Estimates, from a fitted model

For each compound: ML-estimated band gap E_g [eV]; ML-estimated formation energy [eV/atom]; ML-estimated volume per atom V₀ [Å³]
Na6Ag9As5 is 1.0, -0.24, 22
In2SnTe4 is 0.63, -0.36, 33
Be4In4GeS12 is 3.0, -0.87, 20
Na2ZrTeO6 is 3.6, -2.32, 11.9
SiS1.8Se0.2 is 3.2, -0.83, 25
Cs3DyI6 is 3.9, -1.74, 51
CsTb9(Hg2Se9)2 is 1.5, -1.61, 28
HoIn0.5Cr0.5O3 is 3.0, -3.05, 11.9
Na2Zr2Hg3S8 is 2.3, -1.08, 23
In0.61Ga0.2As0.39P0.8 is 1.1, -0.28, 23
Cs2IrCl4.68Br1.32 is 1.6, -1.41, 30
La6SO12 is 4.9, -3.47, 15.9
Ba2SnSe2S2 is 2.2, -1.64, 31
SmSiAgS4 is 2.9, -1.29, 22
Na0.37K0.63AsSe2 is 1.9, -0.64, 28
tetragonal HfSeO (#129) is 2.2, -2.66, 16.1
K3W2C3N7 is 3.3, -0.38, 17.3
Cu0.645Ga0.615Sn0.038Ge0.342S2 is 2.2, -0.66, 19.9
monoclinic CsLaCr2O8 (#12) is 2.5, -2.36, 16.7
TiClO0.95S0.05 is 1.9, -2.62, 17.3
Li2CdGeSe4 is 2.2, -0.86, 24
FeV(TeS4)2 is 1.1, -0.37, 22
Mg1.04Cu2.03Si0.31Ge0.66Se3S is 2.0, -0.64, 21
Cd0.94K0.06S is 2.4, -0.80, 25